# Machine-learning estimates for possibly hypothetical materials (not first-principles results)

| Compound | Symmetry | Functional | m_h* [mₑ] |
|---|---|---|---|
| K2Sn2O5 | P42/mnm, no. 136 | ML-r2SCAN meta-GGA | 3.06 |
| KBr | Fm-3m | ML-r²SCAN+rVV10 | 2.71 |
| LiBaSF | P4/nmm, no. 129 | ML-r2SCAN meta-GGA | 1.37 |
| K3AmF8 | I4/mmm, no. 139 | ML-r2SCAN meta-GGA | 14.9 |
| GdBi2NbO7 | Imma, no. 74 | ML-r2SCAN meta-GGA | 1.81 |
| Rb4As2O5 | Cm, no. 8 | ML-r2SCAN meta-GGA | 4.7 |
| C12H14O6 | P21/c, no. 14 | ML-r²SCAN+rVV10 | 6.6 |
| ZnI2 | P-3m1 | ML-r²SCAN+rVV10 | 1.15 |
| LaAsO4 | P6222 | ML-r2SCAN meta-GGA | 3.9 |
| Rb2NaGaAs2 | Ibam, no. 72 | ML-r²SCAN+rVV10 | 1.28 |
| N4H6S4 | P4132 | ML-r²SCAN+rVV10 | 5.8 |
| Ga14SnTe7PtSe8 | R-3m, no. 166 | ML-r2SCAN meta-GGA | 0.62 |
| BiMgO(PO4) | P21/c | ML-r2SCAN meta-GGA | 3.3 |
| Li6CuB4O10 | P-1 | ML-r2SCAN meta-GGA | 19.9 |
| LiMnO(PO4) | P-1, no. 2 | ML-r²SCAN+U | 3.6 |
| KMnPuCl6 | P-31c, no. 163 | ML-r²SCAN+U+rVV10 | 30.0 |
| Li3TaBr2F6 | C2/m, no. 12 | ML-r2SCAN meta-GGA | 2.63 |
| Sr2PuHfO6 | C2/m, no. 12 | ML-r²SCAN+U | 6.6 |
| ordered Cs0.75Rb0.25S | Immm, no. 71 | ML-r²SCAN+rVV10 | 2.21 |
| Ca(ClO4)2 | P21/c | ML-r2SCAN meta-GGA | 9.6 |
| CuGa3As2Te2 | P3 | ML-r2SCAN meta-GGA | 0.43 |
| CsKNaBi | P-3m1 | ML-r²SCAN+rVV10 | 2.81 |
| Cs3I2Br | P-3m1, no. 164 | ML-r²SCAN+rVV10 | 3.9 |
| Y3BiS6 | Ia-3, no. 206 | ML-r2SCAN meta-GGA | 1.18 |
| CuFeSnF6 | P2/c, no. 13 | ML-r²SCAN+U | 15.6 |
| Cs4KTiWO3F9 | Pm, no. 6 | ML-r2SCAN meta-GGA | 19.0 |
| SrCuYBiO6 | P-4n2, no. 118 | ML-r2SCAN meta-GGA | 1.19 |
| H29C17N8O15 | P-1, no. 2 | ML-r²SCAN+rVV10 | 19.5 |
| Co2Mn3B(PO4)6 | P1, no. 1 | ML-r²SCAN+U | 5.7 |
| Cu(H2PO2)2·H2O | P21/c, no. 14 | ML-r2SCAN meta-GGA | 10.7 |
| beryllium selenate | Cmcm, no. 63 | ML-r²SCAN+U | 2.38 |
| VTi2F9 | C2, no. 5 | ML-r²SCAN+U | 8.4 |